compound	space group	method	remark	result
RuLa on amorphous HfO2	-	ML-r²SCAN	a learned potential made the glass; this method failed a lab check	effective workfunction Φ_eff 3.31 eV
Ti3Ni2Zn3	P-62m	ML-r²SCAN	-	ω_p 3.12 eV
C3H10ClNO3	P2_12_12_1	ML-HSE06	-	predicted band gap 7.07 eV
YIr9Ca2	P4/mmm	ML-r²SCAN	-	predicted band gap 0.00 eV